a-Si$_{0.95}$Ti$_{0.05}$O$_{1.38}$N$_{0.41}$ by ML-r²SCAN (remark: a learned potential made the glass) => formation energy -2.41 eV/atom
Li$_2$YBiTe$_4$ in P2/m by ML-r²SCAN => hole mass 0.49 m_e
amorphous B14Nb58Ga28 by ML-r2SCAN+rVV10 (remark: a learned potential made the glass) => formation energy -0.23 eV/atom
a-Ta$_{0.43}$Si$_{0.35}$Ti$_{0.13}$Y$_{0.09}$O$_{1.3}$N$_{0.58}$ by ML-HSE (remark: a learned potential made the glass) => predicted gap with tail states 3.27 eV
amorphous Si36Y36Ta28 oxynitride with 23% N by an ML model of a learned potential => density 5.34 g/cm³
Pnma PrScO3(100) on P3121 GeO2(10-10) by ML-r2SCAN+rVV10 with HSE06 band edges (remark: 4f levels left out) => valence offset (film less substrate) 1.50 eV
NaNi$_6$C$_8$O$_{24}$ in Pmmm by ML-HSE => predicted band gap 0.00 eV
Ti host with Sn solute at T = 800 K by ML-r²SCAN => free energy of segregation to grain boundaries -0.23 eV
Y3Sr5Ni8 in Pm-3m by ML-r²SCAN => shear modulus 24.2 GPa
CaGeO3 in P-1, neutral O vacancy, O-rich by ML-HSE => defect formation energy 3.21 eV
monolayer ZrS3 on Cu(111) by ML-r2SCAN+rVV10 with HSE06 band edges (remark: this method failed a lab check) => electron barrier 0.15 eV
amorphous SiO$_2$/HfO$_2$ stack with an oxide layer whose cations are 75% samarium and 25% gallium by ML-r²SCAN (remark: a learned potential made the glass; this method failed a lab check; the HfO2 is largely crystalline) => threshold shift -0.390 V
Sr$_2$HfO$_4$ in Cmce, Sr$_{i}$ defect by ML-HSE (remark: further charges may be stable) => transition level above valence band (+1/0) 5.29 eV
Zn$_2$H$_{26}$C$_{31}$O$_{11}$ in Fddd by ML-r²SCAN => mean electron mass 6.3 m_e
a-SiO$_2$–SrO (69 mol% SiO$_2$, 31 mol% SrO) by an ML model of a learned potential => density 3.01 g/cm³
Ba$_3$Be$_5$Sc$_2$O$_{11}$ in F$\bar{4}$3m by ML-r²SCAN => hole mass 2.39 m_e
SiGe(110)/LaPb$_3$ interface by ML-r²SCAN => interface energy 0.45 J/m²
SrIn$_2$O(BO$_3$)$_2$ in P$\bar{6}$ by ML-r²SCAN => static permittivity 10.4
copper niobium sulfide in P$\bar{4}$3m, Ti$_{Nb}$ defect by ML-r2SCAN with HSE06 band edges (remark: further charges may be stable) => transition level above valence band (0/-1) 0.41 eV
BaAu$_2$SiS$_4$ in Pbcn by ML-r2SCAN and r2SCAN+rVV10 => static permittivity 10.6
La$_2$TiS$_5$ in Pnma, neutral V$_{La}$ defect, La-rich by ML-r²SCAN => defect formation energy 7.99 eV
MgLuTe$_2$ in Cm by ML-HSE06+D3 => energy of formation -1.14 eV/atom
SrHf$_x$Ti$_{1-x}$O$_3$ (x = 0.5)–SrHf$_x$Sn$_{1-x}$O$_3$ (x = 0.75) heterointerface, (001) orientation, at the in-plane lattice constant of NaNbO$_3$ by an ML model of a dielectric-dependent hybrid + SOC (remark: this method failed a lab check) => hole barrier from the first layer into the second 0.37 eV
(101) Ca$_3$Al surface in P2$_1$ by an ML model of the study of adsorption in HSE06 (starting from r2SCAN's structures) => adsorption energy of S by HSE06 -3.29 eV